Estimates, from a fitted model

# ML-estimated coefficient of linear thermal expansion [10⁻⁶/K]
Te(SO4)2 (space group P2_13) = 18.8
In4P2O11 = 7.4
Bi5Co intermetallic = 18.2
Ti0.92Ta0.08O2 (titanium tantalum oxide) = 7.5
Ni0.26Co0.74Cr2O4 (nickel cobalt chromium oxide) = 7.9
BaGeN2 = 9.1
KSb(WS4)2 = 20.4
TeAs2Se3O16 = 16.8